Neural-network predictions for materials that may not exist (not calculations)

When Nb$_5$Ga$_{13}$ (space group Cmmm) is calculated with ML-r2SCAN, the predicted band gap is 0.00 eV.

We ran ML-r2SCAN+U+rVV10 on Ni$_2$Ge(GaO$_3$)$_2$ (space group R$\bar{3}$) and found that its predicted band gap is 2.25 eV.

We ran ML-r2SCAN+rVV10 on CsRb3In2P2 (space group Pm) and found that its predicted band gap is 0.30 eV.

When InZr$_4$Sn$_3$Te$_2$Po$_2$ (space group P$\bar{4}$2m) is calculated with ML-r2SCAN, the predicted band gap is 0.00 eV.

We ran ML-r2SCAN on CaZnO$_2$ (space group P3$_1$21) and found that its predicted band gap is 2.86 eV.

We ran ML-r2SCAN+rVV10 on Se$_2$Sc$_2$S$_5$ (space group P$\bar{4}$m2) and found that its predicted band gap is 0.13 eV.

When La$_7$AsP$_5$ (space group Cmcm) is calculated with ML-r2SCAN+rVV10, the predicted band gap is 0.00 eV.

When Sr$_7$PbW$_{16}$O$_{48}$ (space group C2/m) is calculated with ML-r2SCAN+U, the predicted band gap is 1.80 eV.

We ran ML-r2SCAN+U on CoMnSn$_2$O$_6$ (space group R3) and found that its predicted band gap is 1.25 eV.

We ran ML-r2SCAN on Co15Si9Ni15Os (space group Pmmn) and found that its predicted band gap is 0.00 eV.

We ran ML-r2SCAN on Lu$_4$Al$_2$Se$_9$ (space group P2$_1$/c) and found that its predicted band gap is 2.31 eV.

We ran ML-r2SCAN on Sc$_3$Ir$_2$Pd (space group P4/mmm) and found that its predicted band gap is 0.00 eV.